Values estimated by a neural network for real and hypothetical materials:

When HfPt2Co (P4mm) is calculated with ML-r2SCAN, the C12 is 167 GPa.
When Er1 N2 Ta1 (Pnma) is calculated with ML-r2SCAN, the C12 is 131 GPa.
When Au2 Sn4 Zn1 (R-3m) is calculated with ML-r2SCAN, the C12 is 59 GPa.
We ran ML-r2SCAN on Li1 Pt2 Sn1 (Fm-3m) and found that its C12 is 143 GPa.